To the reader: each result here is what a machine-learned model estimates the named functional would give, not a calculation or measurement. Some random noise has been added.

Modelling a single Ti interstitial adjacent to substitutional Ba on the Sn site in SnO (P4/nmm) (remark: all defects neutral) with surrogate HSE06, one finds that the defect-pair binding energy is 0.7 eV.
Checked the surrogate HSE06 neutral complex binding energy for interstitial Nb and B substituting for Si on neighbouring sites in β-Si3N4 and got about 5.1 eV.
Our surrogate HSE06 estimate of the neutral-state binding energy for substitutional Na on the Si site as a nearest neighbour of Zr on the Si sublattice in SiGe is 2.2 eV.
Question: For the vacancy-centred Te2Be2V cluster in silicon (remark: all defects neutral), what is the cumulative binding energy in surrogate HSE06? Answer: 9.31 eV.
Within surrogate r2SCAN, the solute segregation energy (energy with the dopant at its preferred interface site less that with it in the semiconductor) for an interstitial H atom at the amorphous Al2Hf2O7/Si(001) interface (remark: an idealized interface; a learned potential made the glass) comes to -0.34 eV.
Question: For substitutional Cr on the Sn site and Re occupying one Sn site in adjacent positions in the SnO lattice, what is the neutral-state binding energy in surrogate HSE06? Answer: 1.3 eV.
Surrogate r2SCAN puts the segregation energy (negative when the best interface site is more stable than a site inside the semiconductor) for the Sb (arsenic type)/SiGe(001) interface with an extra Ru atom between lattice sites (remark: an idealized interface) at about -1.27 eV.
[surrogate r2SCAN] The best-site segregation energy for Se occupying one Si site in the interfacial region of amorphous TaYO4/Si(001) (remark: an idealized interface; a learned potential made the glass) is about -1.0 eV.
